Machine-learning estimates, not calculations

We ran estimated r²SCAN+rVV10 on Pmmn Cu3Ge(100) on I41/a SrMoO4(101) (remark: this method failed a lab check: work of separation) and found that its work of separation is 0.5 J/m². We ran estimated r²SCAN+rVV10 on P63/mmc ScTe(10-10) on R-3m Bi(0001) and found that its work of separation is 0.3 J/m². When the orthorhombic Ti₆Ge₅(110)/tetragonal FePt(001) interface is calculated with estimated r²SCAN+rVV10, the work of separation is 4.9 J/m². When the hexagonal YGa₂(10-11)/hexagonal AuSn(10-10) interface is calculated with estimated r²SCAN+rVV10, the work of separation is 1.7 J/m².